Within ML-r2SCAN, Nb10AuSi7 in P-31m is found to have a bare plasma frequency ωpl of 2.58 eV.
Ca2IrIn8 in P4/mmm was studied in ML-r2SCAN, where its bare plasma frequency ωpl equals 4.70 eV.
Within ML-r2SCAN, NiPd6Sb in C2/m is found to have a bare plasma frequency ωpl of 3.65 eV.
Ti3C2 in Fddd was studied in ML-r2SCAN, where its bare plasma frequency ωpl equals 2.55 eV.
Within ML-r2SCAN, CaZr4ZnNi4Sn2 in Cmcm is found to have a bare plasma frequency ωpl of 2.37 eV.
Mn3Al4Ag in Pmmm was studied in ML-r2SCAN, where its bare plasma frequency ωpl equals 3.51 eV.
Within ML-r2SCAN, Sr2Y3Ge15 in Fd-3m is found to have a bare plasma frequency ωpl of 2.98 eV.
Within ML-r2SCAN, Hf5Ti2N8 in P4/mmm is found to have a bare plasma frequency ωpl of 5.25 eV.
Within ML-r2SCAN, YCu4 in I4/m is found to have a bare plasma frequency ωpl of 4.73 eV.
Within ML-r2SCAN, Ti4C3As in P6_3/mmc is found to have a bare plasma frequency ωpl of 3.72 eV.
Within ML-r2SCAN, from the Fermi surface, In3HfO4 in P6_3/mmc is found to have an average Drude plasma frequency of 4.24 eV.
Ca2Rh4AuSn3 in P-4m2 was studied in ML-r2SCAN, where its bare plasma frequency ωpl equals 3.49 eV.
Within ML-r2SCAN, from the Fermi surface, Al2PuAmO6 in Cm is found to have an average Drude plasma frequency of 0.43 eV.
ordered Hf0.2Ti0.8Zn in P4/mmm was studied in ML-r2SCAN, where its bare plasma frequency ωpl equals 2.07 eV.
Within ML-r2SCAN+rVV10, La4AsPTe2 in P2/m is found to have a bare plasma frequency ωpl of 3.35 eV.
TaNb2C2 in R-3m was studied in ML-r2SCAN, where its bare plasma frequency ωpl equals 5.22 eV.